Estimates for ideal, clean interfaces

ML-predicted r2SCAN+rVV10 gives Fm-3m Ag(111)/P63/mmc Ti3AlC2(0001) a W_sep of 3.3 J/m². ML-predicted r2SCAN+rVV10 predicts that the MoSi2(001) (molybdenum disilicide structure)–Zn(0001) interface (remark: this method has passed no lab check, and failed one on pairs that react) has a W_sep of 1.9 J/m². ML-predicted r2SCAN+rVV10 gives I4/mmm HfH2(101)/I4/mcm Ta5Si3(110) a W_sep of 3.1 J/m². ML-predicted r2SCAN+rVV10 predicts that P63/mmc Tl(0001)/Pm-3m RuAl(110) has a W_sep of 2 J/m². ML-predicted r2SCAN+rVV10 gives Pm-3m Ni3Ge(100)/Fd-3m LuRh2(110) a W_sep of 4.3 J/m². ML-predicted r2SCAN+rVV10 gives Cu3Au(111) on Li-ended LiAlO2(101) (γ-LiAlO2 structure) (remark: this method failed a lab check: a work of adhesion's change between two substrates) a W_sep of 0.6 J/m². ML-predicted r2SCAN+rVV10 predicts that R-3m LiCoO2(0001)/R-3m Ba3P2O8(0001) has a W_sep of 1.6 J/m². ML-predicted r2SCAN+rVV10 predicts that I4mm Pb2ZrTiO6(100) [perovskite (110)]/Fm-3m NaCl(100) has a W_sep of 0.6 J/m². ML-predicted r2SCAN+rVV10 predicts that P-6m2 MoP(10-11) on Pnma SnSe(100) (remark: this method failed a lab check: work of separation) has a W_sep of 1.6 J/m². ML-predicted r2SCAN+rVV10 gives Pm-3m ZrRu(110)/P63mc AlN(10-10) (remark: this method failed a lab check: work of separation) a W_sep of 2.6 J/m². ML-predicted r2SCAN+rVV10 predicts that P63/mmc Cd(10-11)/P4/mmm SrNb4O6(001) has a W_sep of 0.9 J/m². ML-predicted r2SCAN+rVV10 gives the Pd2Si(0001) (Fe2P structure)–Rh(001) interface (remark: this method has passed no lab check, and failed one on pairs that react) a W_sep of 3.7 J/m². ML-predicted r2SCAN+rVV10 gives P-3m1 HfSe2(0001)/Fm-3m Li2O(111) a W_sep of 0.4 J/m². ML-predicted r2SCAN+rVV10 gives Cmcm ZrSi(010)/P4/mmm TaRu(101) a W_sep of 3.9 J/m². ML-predicted r2SCAN+rVV10 gives Cmcm Zr3AlN(001)/Pm-3m ZrIr3(111) a W_sep of 4.3 J/m². ML-predicted r2SCAN+rVV10 predicts that P63/mcm Mn5Ge3(10-10)/I41/a CaZnF4(112) (remark: this method failed a lab check: work of separation) has a W_sep of 0.9 J/m². ML-predicted r2SCAN+rVV10 predicts that P21/c MoO2(100)/C2/m NbSb2(20-1) has a W_sep of 0.9 J/m². ML-predicted r2SCAN+rVV10 gives F-43m GaP(111)A/F-43m GaAs(111)B a W_sep of 2.6 J/m². ML-predicted r2SCAN+rVV10 predicts that Pm-3m YbHg(110)/R-3m TlBiS2(01-12) (remark: this method failed a lab check: work of separation) has a W_sep of 1.3 J/m². ML-predicted r2SCAN+rVV10 gives Pm-3m LaMg(100)/R-3m CdCN2(01-12) (remark: this method failed a lab check: work of separation) a W_sep of 1.8 J/m². ML-predicted r2SCAN+rVV10 predicts that Pm-3m Pd3Sn(100)/Fm-3m Ca(100) has a W_sep of 3 J/m². ML-predicted r2SCAN+rVV10 predicts that Im-3m Na(111) on P6/mmm FeSn(0001) has a W_sep of 1.6 J/m². ML-predicted r2SCAN+rVV10 gives Im-3m V(100) on P4mm BaTiO3(100) (remark: this method failed a lab check: work of separation) a W_sep of 3.2 J/m². ML-predicted r2SCAN+rVV10 gives I41md TaP(001)/Fm-3m ScAs(100) a W_sep of 2.7 J/m². ML-predicted r2SCAN+rVV10 predicts that P21/c Co2Al9(001)/P42/nmc HgI2(001) (remark: this method failed a lab check: work of separation) has a W_sep of 0.9 J/m². ML-predicted r2SCAN+rVV10 predicts that Fm-3m NbN(100)/Fm-3m LaTe(100) has a W_sep of 1.3 J/m². ML-predicted r2SCAN+rVV10 gives Pnma SrRuO3(100)/P-4m2 Si3Ge(112) [diamond structure (110)] (remark: this method failed a lab check: work of separation) a W_sep of 2.8 J/m². ML-predicted r2SCAN+rVV10 predicts that R-3m NaScO2(10-14) on F-43m ZnS(110) has a W_sep of 0.5 J/m². ML-predicted r2SCAN+rVV10 gives I4/mcm W5Si3(100)/P63/mmc Ru(0001) a W_sep of 3.5 J/m². ML-predicted r2SCAN+rVV10 gives P63/mcm Zr5Si3(10-10)/Pm-3m RbHgF3(110) (remark: this method failed a lab check: work of separation) a W_sep of 4.3 J/m². ML-predicted r2SCAN+rVV10 gives I4/mmm Pa(110) on P212121 BaSiO3(001) (remark: this method failed a lab check: work of separation) a W_sep of 1.3 J/m². ML-predicted r2SCAN+rVV10 gives I4/mmm Pt2Si(112)/Fm-3m LuS(100) a W_sep of 2.7 J/m².